Approximate values from a learned model for possibly hypothetical materials

crystal & symmetry & functional & remark & result \\
\hline
SnZrMg$_2$O$_6$ & #146 & ML-r2SCAN & - & static dielectric constant κ 14.2 \\
amorphous Bi$_{27}$Sb$_9$Se$_{64}$ & - & ML-r²SCAN with HSE06's shift & a learned potential made the glass; this method failed a lab check & predicted Tauc gap 1.38 eV \\
Sb (0001) on a MgSiN$_2$ (100) substrate & - & ML-r²SCAN+rVV10 with HSE06 band edges & - & n-SBH 3.13 eV \\
InSe (0001) (P6$_3$/mmc) with a SiO$_2$ (001) (I$\bar{4}$2d) overlayer & - & ML-r²SCAN+rVV10 with HSE06 band edges & - & VBM of SiO$_2$ relative to InSe -3.48 eV \\